Estimates, from a fitted model

# ML-estimated bulk modulus [gigapascals]; ML-estimated ΔH_f [eV atom⁻¹]; ML-estimated Young's modulus [gigapascals]; ML-estimated thermal conductivity κ [W/(m K)]; ML-estimated highest optical phonon frequency [cm⁻¹]
Sm0.86Te0.25Se0.75, 56 -2.03 75 3.83 186
MoW7S16, 57 -0.91 100 85 462
NiGeO3, 203 -1.72 250 9.7 744
LaCrO4 (lanthanum chromate(V)), 113 -2.82 110 2.80 869
Li3InGa3Sb5, 40.6 -0.33 55 3.05 338
Zn0.8Mn0.2S, 71 -1.03 76 5.2 340
NaMo(SiO3)2, 118 -2.70 150 4.73 1034
monoclinic Rb7Ga12Sb12 [C2/m, No. 12], 29.4 -0.38 38 2.18 230
BaO3, 60 -1.63 64 1.58 971
BaSc2Pd2, 52 -0.69 57 7.7 219
Mg0.975Nd0.102Ge0.2305Pb0.6915O2.974, 146 -2.10 170 3.00 704
ScCr, 85 -0.01 100 22.2 244
BaTi0.3Mn0.7O3 [R-3m], 122 -2.83 170 1.78 712
Al2Si0.935H0.408O4.18F1.82, 150 -3.38 250 7.2 1427
Ir2Si3 [P63/mmc], 208 -0.57 230 24.6 442
Y3ScP6O21, 83 -3.16 110 4.14 1192